ML estimates for real and hypothetical materials (not first-principles results).

an ML model of a dielectric-dependent hybrid + SOC run on β-Al1.5In0.5O3/β-In0.25Ga1.75O3 heterojunction, pseudomorphic on β-Al0.5Ga1.5O3(010) (remark: this method failed a lab check) finished: conduction band discontinuity ΔEc (positive if higher in the second layer) = -1.05 eV
an ML model of a dielectric-dependent hybrid + SOC run on β-Al0.5In0.25Ga1.25O3/β-Al1.25Ga0.75O3 heterojunction, pseudomorphic on β-Al1.5Ga0.5O3(−201) (remark: this method failed a lab check) finished: conduction band discontinuity ΔEc (positive if higher in the second layer) = 0.93 eV
an ML model of a dielectric-dependent hybrid + SOC run on Ba0.5Sr0.5TiO3/KNb0.5Sb0.5O3 on LaAl0.5Y0.5O3(001) (remark: this method failed a lab check) finished: conduction band discontinuity ΔEc (positive if higher in the second layer) = 0.56 eV
an ML model of a dielectric-dependent hybrid + SOC run on β-Ga2O3/β-Al0.25Ga1.75O3 heterojunction, pseudomorphic on β-Al0.5In0.5GaO3(010) (remark: this method failed a lab check) finished: conduction band discontinuity ΔEc (positive if higher in the second layer) = 0.22 eV
an ML model of a dielectric-dependent hybrid + SOC run on Sr0.5Pb0.5Sn0.75Ti0.25O3/K0.5Ag0.5Ta0.25Nb0.75O3 on KSbO3(001) (remark: this method failed a lab check) finished: conduction band discontinuity ΔEc (positive if higher in the second layer) = -1.59 eV
an ML model of a dielectric-dependent hybrid + SOC run on β-Al0.75Ga1.25O3/β-In0.25Ga1.75O3 heterojunction, pseudomorphic on β-Al0.75Ga1.25O3(010) (remark: this method failed a lab check) finished: conduction band discontinuity ΔEc (positive if higher in the second layer) = -1.09 eV
an ML model of a dielectric-dependent hybrid + SOC run on Sr0.5Pb0.5HfO3/KNbO3 heterojunction, pseudomorphic on K0.5Na0.5NbO3(001) (remark: this method failed a lab check) finished: conduction band discontinuity ΔEc (positive if higher in the second layer) = -1.80 eV
an ML model of a dielectric-dependent hybrid + SOC run on β-In0.25Ga1.75O3/β-Al0.25In0.25Ga1.5O3 on β-Ga2O3(010) (remark: this method failed a lab check) finished: conduction band discontinuity ΔEc (positive if higher in the second layer) = 0.22 eV